Task: estimate the ML model of a dielectric-dependent hybrid+SOC result for the SrHfO3/Pb0.5Sr0.5ZrO3 interface on a (001) BaTiO3 substrate (remark: this method failed a lab check).
Answer: VBM of SrHfO3 relative to Sr0.5Pb0.5ZrO3 -1.35 eV

Task: estimate the ML model of a dielectric-dependent hybrid+SOC result for β-Al0.75Ga1.25O3/β-Al1.25In0.25Ga0.5O3 on β-AlGaO3(010) (remark: this method failed a lab check).
Answer: VBM of β-Al0.75Ga1.25O3 relative to β-Al1.25In0.25Ga0.5O3 0.15 eV

Task: estimate the ML model of a dielectric-dependent hybrid+SOC result for the BiSc0.25Al0.75O3/YLu0.75Ga0.25O3 interface on a (001) SrTiO3 substrate (remark: this method failed a lab check).
Answer: VBM of BiAl0.75Sc0.25O3 relative to YGa0.25Lu0.75O3 0.25 eV

Q: What does an ML model of a dielectric-dependent hybrid+SOC give for the Ba0.5Ca0.5Zr0.75Ge0.25O3/Sr0.5Ba0.5ZrO3 interface on a (001) BaSnO3 substrate (remark: this method failed a lab check)?
A: The VBM of Ba0.5Ca0.5Zr0.75Ge0.25O3 relative to Ba0.5Sr0.5ZrO3 is 0.09 eV.

Q: What does an ML model of a dielectric-dependent hybrid+SOC give for the Sr0.5Pb0.5Hf0.25Ti0.75O3/KNbO3 interface on a (001) PbSn0.75Ti0.25O3 substrate (remark: this method failed a lab check)?
A: The VBM of Sr0.5Pb0.5Hf0.25Ti0.75O3 relative to KNbO3 is 0.65 eV.

Q: What does an ML model of a dielectric-dependent hybrid+SOC give for the β-In0.5Al0.5GaO3/β-Ga2O3 interface on a (−201) β-Al0.75Ga1.25O3 substrate (remark: this method failed a lab check)?
A: The VBM of β-Al0.5In0.5GaO3 relative to β-Ga2O3 is 0.46 eV.

Task: estimate the ML model of a dielectric-dependent hybrid+SOC result for the KNbO3/La0.5Bi0.5In0.5Y0.5O3 interface on a (001) K0.5Ag0.5TaO3 substrate (remark: this method failed a lab check).
Answer: VBM of KNbO3 relative to La0.5Bi0.5In0.5Y0.5O3 -0.82 eV

Task: estimate the ML model of a dielectric-dependent hybrid+SOC result for the β-Ga2O3/β-Ga0.75Al1.25O3 interface on a (−201) β-Al0.5Ga1.5O3 substrate (remark: this method failed a lab check).
Answer: VBM of β-Ga2O3 relative to β-Al1.25Ga0.75O3 0.30 eV

Task: estimate the ML model of a dielectric-dependent hybrid+SOC result for the KNbO3/Pb0.5Ba0.5HfO3 interface on a (001) SrSnO3 substrate (remark: this method failed a lab check).
Answer: VBM of KNbO3 relative to Ba0.5Pb0.5HfO3 -0.41 eV

Q: What does an ML model of a dielectric-dependent hybrid+SOC give for the β-In0.25Al0.75GaO3/β-In0.5Al0.5GaO3 interface on a (−201) β-Ga2O3 substrate (remark: this method failed a lab check)?
A: The VBM of β-Al0.75In0.25GaO3 relative to β-Al0.5In0.5GaO3 is -0.37 eV.

Task: estimate the ML model of a dielectric-dependent hybrid+SOC result for the K0.5Ag0.5Ta0.5Nb0.5O3/KNbO3 interface on a (001) CaHfO3 substrate (remark: this method failed a lab check).
Answer: VBM of K0.5Ag0.5Ta0.5Nb0.5O3 relative to KNbO3 0.18 eV

Task: estimate the ML model of a dielectric-dependent hybrid+SOC result for the LaY0.25Al0.75O3/BaTiO3 interface on a (001) BaTiO3 substrate (remark: this method failed a lab check).
Answer: VBM of LaAl0.75Y0.25O3 relative to BaTiO3 -0.24 eV

Q: What does an ML model of a dielectric-dependent hybrid+SOC give for the β-In0.5Al1.5O3/β-Ga1.75In0.25O3 interface on a (010) β-Ga2O3 substrate (remark: this method failed a lab check)?
A: The VBM of β-Al1.5In0.5O3 relative to β-In0.25Ga1.75O3 is -0.19 eV.

Q: What does an ML model of a dielectric-dependent hybrid+SOC give for the PbTiO3/PbGeO3 interface on a (001) SrSnO3 substrate (remark: this method failed a lab check)?
A: The VBM of PbTiO3 relative to PbGeO3 is 0.28 eV.

Task: estimate the ML model of a dielectric-dependent hybrid+SOC result for the PbTi0.5Sn0.5O3/KSb0.25Ta0.75O3 interface on a (001) Ba0.5Ca0.5HfO3 substrate (remark: this method failed a lab check).
Answer: VBM of PbSn0.5Ti0.5O3 relative to KTa0.75Sb0.25O3 0.83 eV

Task: estimate the ML model of a dielectric-dependent hybrid+SOC result for the β-Al0.75In0.5Ga0.75O3/β-AlGaO3 interface on a (001) β-Al0.75In0.25GaO3 substrate (remark: this method failed a lab check).
Answer: VBM of β-Al0.75In0.5Ga0.75O3 relative to β-AlGaO3 0.24 eV

Task: estimate the ML model of a dielectric-dependent hybrid+SOC result for the SrSnO3/PbHfO3 interface on a (001) Ba0.5Pb0.5Hf0.25Ti0.75O3 substrate (remark: this method failed a lab check).
Answer: VBM of SrSnO3 relative to PbHfO3 -1.48 eV

Q: What does an ML model of a dielectric-dependent hybrid+SOC give for the Sr0.5Pb0.5Zr0.75Ti0.25O3/PbTiO3 interface on a (001) SrTiO3 substrate (remark: this method failed a lab check)?
A: The VBM of Sr0.5Pb0.5Zr0.75Ti0.25O3 relative to PbTiO3 is -0.08 eV.

Q: What does an ML model of a dielectric-dependent hybrid+SOC give for the PbTiO3/Sr0.5Ba0.5TiO3 interface on a (001) KTaO3 substrate (remark: this method failed a lab check)?
A: The VBM of PbTiO3 relative to Ba0.5Sr0.5TiO3 is 0.83 eV.

Task: estimate the ML model of a dielectric-dependent hybrid+SOC result for the BiGa0.25Al0.75O3/LaScO3 interface on a (001) SrTiO3 substrate (remark: this method failed a lab check).
Answer: VBM of BiAl0.75Ga0.25O3 relative to LaScO3 0.72 eV

Q: What does an ML model of a dielectric-dependent hybrid+SOC give for Sr0.5Pb0.5ZrO3/LaLuO3 on BiInO3(001) (remark: this method failed a lab check)?
A: The VBM of Sr0.5Pb0.5ZrO3 relative to LaLuO3 is 0.39 eV.

Q: What does an ML model of a dielectric-dependent hybrid+SOC give for the β-Ga1.5Y0.5O3/β-Ga0.75Al1.25O3 interface on a (010) β-Al0.75Ga1.25O3 substrate (remark: this method failed a lab check)?
A: The VBM of β-Y0.5Ga1.5O3 relative to β-Al1.25Ga0.75O3 is 0.09 eV.

Q: What does an ML model of a dielectric-dependent hybrid+SOC give for the β-In0.25Al0.75GaO3/β-AlGaO3 interface on a (001) β-Al0.5Ga1.5O3 substrate (remark: this method failed a lab check)?
A: The VBM of β-Al0.75In0.25GaO3 relative to β-AlGaO3 is 0.11 eV.

Q: What does an ML model of a dielectric-dependent hybrid+SOC give for the SrTi0.5Hf0.5O3/LaScO3 interface on a (001) KTaO3 substrate (remark: this method failed a lab check)?
A: The VBM of SrHf0.5Ti0.5O3 relative to LaScO3 is -0.20 eV.